# Machine-learning estimates for known or invented materials

Crystal	Symmetry	System	Functional	Remark	Result
Cu2HgGeS4	Pmn21	interstitial H	an ML model of the study of a defect (r²SCAN, against HSE06's band edges)	further charges may be stable	ΔH_f of the defect at E_F = E_VBM + E_g/2 in its most favorable growth limit 1.4 eV
KGeTaO5	C2/c, monoclinic	Ge_Ta defect, growth conditions giving the lowest defect formation energy	ML-r²SCAN with HSE06 band edges	further charges may be stable	energy of defect formation with the Fermi level at the gap centre 0.8 eV